Values estimated by a neural network for materials that may not exist (not first-principles results)

formula	theory	remark	electron barrier [eV]
amorphous Si0.9Ac0.1O0.78N0.78 on 4H-SiC	ML-r²SCAN with hybrid band edges	a learned potential made the glass; this method failed a lab check	2.02
film of a-Al0.7Sm0.3O1.5 on 1L MoS2	ML-r²SCAN with hybrid band edges	a learned potential made the glass; this method failed a lab check; 4f levels left out	2.83
amorphous GeMgO3 on 4H-SiC	ML-r²SCAN with hybrid band edges	a learned potential made the glass; this method failed a lab check	0.06
film of a-Ti0.5Zr0.5O1.71N0.19 on InAs	ML-r²SCAN with hybrid band edges	a learned potential made the glass; this method failed a lab check	2.07
amorphous Hf0.6Nb0.4O2.2 on SiGe3	ML-r²SCAN with hybrid band edges	a learned potential made the glass; this method failed a lab check	1.30
film of a-Al0.9Ga0.1O1.5 on GaN	ML-r²SCAN with hybrid band edges	a learned potential made the glass; this method failed a lab check	2.27
film of a-P0.6Si0.4O1.7 on GaN	ML-r²SCAN with hybrid band edges	a learned potential made the glass; this method failed a lab check	4.63
film of a-Al0.7Sm0.3O0.91N0.39 on GaN	ML-r²SCAN with hybrid band edges	a learned potential made the glass; this method failed a lab check; 4f levels left out	1.58
film of a-Ga0.9La0.1O1.5 on 4H-SiC	ML-r²SCAN with hybrid band edges	a learned potential made the glass; this method failed a lab check	-0.76
film of a-Tm0.9Y0.1O0.91N0.39 on 4H-SiC	ML-r²SCAN with hybrid band edges	a learned potential made the glass; this method failed a lab check; 4f levels left out	-0.29
amorphous Al0.6Ba0.4O1.3 on 4H-SiC	ML-r²SCAN with hybrid band edges	a learned potential made the glass; this method failed a lab check	0.79
film of a-Ti0.9Pt0.1O2 on 3C-SiC	ML-r²SCAN with hybrid band edges	a learned potential made the glass; this method failed a lab check	0.67
amorphous Ti0.7Al0.3O1.59N0.18 on GaN	ML-r²SCAN with hybrid band edges	a learned potential made the glass; this method failed a lab check	0.73
film of a-Ta0.9Ba0.1O2.35 on 1L WSe2	ML-r²SCAN with hybrid band edges	a learned potential made the glass; this method failed a lab check	0.54
amorphous Zr0.9Ta0.1O2.05 on 4H-SiC	ML-r²SCAN with hybrid band edges	a learned potential made the glass; this method failed a lab check	0.30
amorphous Nb0.9Ga0.1O2.4 on GaSb	ML-r²SCAN with hybrid band edges	a learned potential made the glass; this method failed a lab check	0.73